Estimated by a model fitted to DFT

Q: What does ML-predicted HSE give for the Nb-Cr pair (Nb_Ga–Cr_i) in zinc blende GaP?
A: The binding energy (positive if they attract) (between neutral defects) is 0.76 eV.

Q: What does estimated HSE give for the N-H pair (N_Si–H_i) in beta-Si3N4?
A: The binding energy (positive if they attract) (N_Si(0) + H_i(+1) → N_Si–H_i(+1)) is 1.26 eV.

Task: estimate the surrogate HSE result for C on O's site next to Sb on Zr's site in HfZrO4 [Pc] (an ordered alloy) (remark: shallow levels aren't counted).
Answer: transition level above valence band (+3/-1) 2.84 eV

Task: estimate the surrogate HSE result for interstitial Cr next to interstitial K in 4H-SiC [P63mc] (remark: shallow levels aren't counted).
Answer: transition level above valence band (+2/+1) 1.82 eV

Task: estimate the ML-estimated HSE result for Be on Y's site next to F on O's site in cubic Y2O3 [Ia-3] (remark: shallow levels aren't counted).
Answer: transition level above valence band (+2/+1) 0.83 eV

Q: What does estimated HSE give for the Cl-Y pair (Cl_N–Y_B) in BN [F-43m]?
A: The binding energy (positive if they attract) (Fermi level at mid-gap) is 0.55 eV.

Task: estimate the surrogate HSE result for the Ge-Mo pair (Ge_Si–Mo_Si) in diamond cubic Si [Fd-3m].
Answer: binding energy (positive if they attract) (Ge_Si(0) + Mo_Si(+2) → Ge_Si–Mo_Si(+2)) 0.13 eV

Q: What does ML-predicted HSE give for Ga on O's site next to Sn on Zn's site in wurtzite ZnO [P63mc]?
A: The binding energy (positive if they attract) (Fermi level at the valence band's top) is -1.83 eV.

Task: estimate the surrogate HSE result for the La-Re pair (La_Hf–Re_Hf) in m-HfO2 (remark: shallow levels aren't counted).
Answer: transition level above valence band (-1/-2) 5 eV

Q: What does estimated HSE give for the Ag-Ga pair (Ag_C–Ga_C) in cubic diamond (C)?
A: The binding energy (positive if they attract) (Ag_C(+1) + Ga_C(+1) → Ag_C–Ga_C(+2)) is 4.62 eV.

Q: What does ML-HSE give for the Br-C pair (Br_N–C_i) in wurtzite AlN [P63mc]?
A: The binding energy (positive if they attract) (Br_N(+2) + C_i(+4) → Br_N–C_i(+6)) is -3.19 eV.

Q: What does ML-predicted HSE give for the Li-O pair (Li_Ga–O_i) in beta-Ga2O3 [C2/m]?
A: The binding energy (positive if they attract) (between neutral defects) is 2.1 eV.

Q: What does surrogate HSE give for the Be-Co pair (Be_i–Co_i) in baddeleyite (ZrO2) (remark: shallow levels aren't counted)?
A: The transition level above valence band (+5/+4) is 0.96 eV.

Task: estimate the ML-estimated HSE result for the Cl-O pair (Cl_i–O_i) in theta-Al2O3 (remark: shallow levels aren't counted).
Answer: transition level above valence band (0/-1) 3.1 eV

Q: What does ML-estimated HSE give for the Re-Ta pair (Re_Mo–Ta_Mo) in molybdenite (MoS2) [P63/mmc]?
A: The binding energy (positive if they attract) (Re_Mo(+1) + Ta_Mo(-1) → Re_Mo–Ta_Mo(0)) is 0.36 eV.

Task: estimate the surrogate HSE result for Be on Si's site next to C on O's site in Si2N2O [Cmc21].
Answer: binding energy (positive if they attract) (between neutral defects) 2.87 eV

Task: estimate the ML-predicted HSE result for a P self-interstitial neighboring interstitial vanadium in zinc blende InP [F-43m].
Answer: binding energy (positive if they attract) (P_i(+1) + vanadium_i(+1) → P_i–vanadium_i(+2)) 1.22 eV

Q: What does ML-HSE give for As on Si's site next to interstitial C in alpha-quartz SiO2 [P3221]?
A: The binding energy (positive if they attract) (between neutral defects) is 2.51 eV.

Task: estimate the ML-HSE result for the Zn-N pair (Zn_Zr–N_i) in zircon-type ZrSiO4.
Answer: binding energy (positive if they attract) (Zn_Zr(-2) + N_i(+2) → Zn_Zr–N_i(0)) 2.86 eV

Q: What does ML-predicted HSE give for the Mo-Nb pair (Mo_Ga–Nb_Ga) in wurtzite GaN?
A: The binding energy (positive if they attract) (Fermi level at the valence band's top) is -2.36 eV.

Task: estimate the estimated r²SCAN result for Si hopping between interstitial positions in LaAlO3 [R-3c] (rhombohedral, neutral).
Answer: migration barrier 1.27 eV

Task: estimate the estimated HSE result for S migration by the vacancy mechanism in YF3 [Pnma] (orthorhombic, on F's site, paired with a vacancy of F, charge 0).
Answer: migration barrier 1.08 eV

Task: estimate the surrogate HSE result for Pd on Ge's site next to interstitial Cl in diamond-cubic Ge [Fd-3m].
Answer: binding energy (positive if they attract) (Pd_Ge(-1) + Cl_i(+1) → Pd_Ge–Cl_i(0)) 1.03 eV

Q: What does ML-HSE give for the As-Re pair (As_In–Re_In) in bixbyite In2O3 [Ia-3]?
A: The binding energy (positive if they attract) (between neutral defects) is 0.58 eV.

Q: What does ML-HSE give for the Be-Ca pair (Be_Ge–Ca_Ge) in zinc blende Si0.5Ge0.5 (ordered mixed crystal)?
A: The binding energy (positive if they attract) (Be_Ge(-2) + Ca_Ge(+1) + h⁺ → Be_Ge–Ca_Ge(0)) is 1.14 eV.

Task: estimate the ML-HSE result for Ag on Sn's site next to Al on Sn's site in rutile SnO2 [P42/mnm] (remark: shallow levels aren't counted).
Answer: transition level above valence band (-3/-4) 2.62 eV

Q: What does ML-predicted HSE give for the Ti-vacancy pair (Ti_Ga–Va_Ga) in CuAu-I ordered In0.5Ga0.5As [P-4m2] (ordered mixed crystal)?
A: The binding energy (positive if they attract) (Ti_Ga(+1) + v_Ga(-1) → Ti_Ga–v_Ga(0)) is 0.44 eV.

Task: estimate the ML-predicted HSE result for Re on Ga's site next to interstitial In in InGaZnO4 [P2/m] (an ordered alloy).
Answer: binding energy (positive if they attract) (Re_Ga(0) + In_i(+1) → Re_Ga–In_i(+1)) 1 eV

Q: What does ML-predicted r²SCAN give for Zr hopping between interstitial positions in AlAs [F-43m] (zinc-blende, +2 charge state)?
A: The migration barrier is 1.81 eV.

Task: estimate the estimated HSE result for the Sn-Sn pair (Sn_La–Sn_La) in hexagonal La2O3 [P-3m1].
Answer: binding energy (positive if they attract) (Fermi level at mid-gap) 0.22 eV

Task: estimate the estimated HSE result for the O-Si pair (O_Cu–Si_Cu) in Cu2O [Pn-3m].
Answer: binding energy (positive if they attract) (between neutral defects) 1.72 eV

Q: What does ML-predicted HSE give for Fe hopping between interstitial positions in ZnTe [F-43m] (zinc-blende, +1 charge state)?
A: The migration barrier is 0.41 eV.